According to an ML model of a learned potential, a-Si0.82La0.1Al0.08OxNy (N/(N+O) = 0.09) has a density of 2.8 g/cm³.

At the ML model of a learned potential level, amorphous Si46Ti40Al14 oxide shows a density of 2.9 g/cm³.